ML estimates for materials that may not exist.

Crystal	Symmetry	Case	Theory	E_form [eV]
In2CdSiN4	Pmn21	neutral missing nitrogen atom (v_{N}), at the N-rich extreme	ML-r2SCAN meta-GGA	1.9
lanthanum rhodium niobium nitride (La3Rh4Nb4N3)	I4/mmm	neutral missing nitrogen atom (v_{N}), at the N-rich extreme	ML-r2SCAN meta-GGA	3.5
nickel titanium nitride (Ni5TiN6)	C2/m	neutral missing nitrogen atom (v_{N}), at the N-rich extreme	ML-r2SCAN meta-GGA	0.0
Ta2MoC3	I4/mmm	neutral C vacancy, C-rich	ML-r2SCAN meta-GGA	-0.3
Ta-Zn-Cu compound TaZn2Cu	I4/mmm	neutral missing copper atom (v_{Cu}), at the Cu-rich extreme	ML-r2SCAN meta-GGA	1.1
chromium oxide (CrO2)	P42/mnm	neutral missing chromium atom (v_{Cr}), at the Cr-rich extreme	ML-r2SCAN meta-GGA	8.9
gadolinium tungsten oxide (Gd2W3O12)	P213	neutral missing oxygen atom (v_{O}), at the O-rich extreme	ML-r2SCAN meta-GGA	5.4
CdAlPSe	R3m	neutral Se vacancy, Se-rich	ML-r²SCAN+rVV10	2.5
zirconium manganese germanide (Zr4Mn3Ge12)	R-3m	neutral missing manganese atom (v_{Mn}), at the Mn-rich extreme	ML-r2SCAN meta-GGA	0.8
copper tin phosphide (Cu3SnP7)	P21/m	neutral missing copper atom (v_{Cu}), at the Cu-rich extreme	ML-r2SCAN meta-GGA	1.2
RhAuSn2	P-3m1	neutral Sn vacancy, Sn-rich	ML-r2SCAN meta-GGA	2.0
cobalt vanadium sulfide (CoV2S4)	C2/m	neutral missing sulfur atom (Va_{S}), at the S-rich extreme	ML-r2SCAN meta-GGA	2.8
cadmium chromium oxide (Cd3CrO6)	Cmc21	neutral missing oxygen atom (v_{O}), at the O-rich extreme	ML-r2SCAN meta-GGA	2.4
ordered Mg0.25Zn0.75O	P-43m	neutral missing oxygen atom (v_{O}), at the O-rich extreme	ML-HSE06 hybrid DFT	4.4
aluminum lutetium nitride (Al3LuN)	Pm-3m	neutral missing nitrogen atom (v_{N}), at the N-rich extreme	ML-r2SCAN meta-GGA	2.9
GaCa2BaO4F	I4/mcm	neutral missing oxygen atom (v_{O}), at the O-rich extreme	ML-r2SCAN meta-GGA	5.1
Hf6Zn7	R-3m	neutral Hf vacancy, Hf-rich	ML-r2SCAN meta-GGA	2.3
InAgSi2P4	I-4	neutral missing silver atom (v_{Ag}), at the Ag-rich extreme	ML-r²SCAN+rVV10	1.1
tetragonal MoB	-	neutral missing molybdenum atom (v_{Mo}), at the Mo-rich extreme	ML-r2SCAN meta-GGA	2.5
zinc thulium copper oxide (Zn4Tm2Cu7O15)	Cmmm	neutral missing oxygen atom (v_{O}), at the O-rich extreme	ML-r2SCAN meta-GGA	1.8
manganese selenide (Mn5Se4)	C2/m	neutral missing manganese atom (v_{Mn}), at the Mn-rich extreme	ML-r2SCAN meta-GGA	0.5
Sr-Zn-In compound Sr2ZnIn	P4/mmm	neutral missing indium atom (v_{In}), at the In-rich extreme	ML-r2SCAN meta-GGA	1.2
yttrium bismuth oxide (Y2Bi2O7)	P21	neutral missing oxygen atom (v_{O}), at the O-rich extreme	ML-r2SCAN meta-GGA	1.1
strontium yttrium oxide (Sr2Y2O5)	P21/c	neutral missing yttrium atom (v_{Y}), at the Y-rich extreme	ML-r2SCAN meta-GGA	12.4
Sc3Rh8Cu	R3m	neutral Sc vacancy, Sc-rich	ML-r2SCAN meta-GGA	3.9
strontium gallium nitride (Sr6GaN5)	P63/mcm	neutral missing strontium atom (v_{Sr}), at the Sr-rich extreme	ML-r2SCAN meta-GGA	4.2
K3GdNbVO8	P2	neutral K vacancy, K-rich	ML-r2SCAN meta-GGA	4.1
Pd-Cu-Au compound Pd5Cu6Au	Cmmm	neutral missing copper atom (v_{Cu}), at the Cu-rich extreme	ML-r2SCAN meta-GGA	1.2
tantalum selenide (TaSe4)	C2/c	neutral missing selenium atom (v_{Se}), at the Se-rich extreme	ML-r²SCAN+rVV10	0.7
Bi7Ho7Ba19TeO46	P-3m1	neutral missing oxygen atom (v_{O}), at the O-rich extreme	ML-r2SCAN meta-GGA	1.9
platinum tin selenide (PtSnSe)	R3	neutral missing selenium atom (v_{Se}), at the Se-rich extreme	ML-r2SCAN meta-GGA	3.0
Mg-Pt-In compound Mg5PtIn	P4/mmm	neutral missing magnesium atom (v_{Mg}), at the Mg-rich extreme	ML-r2SCAN meta-GGA	0.9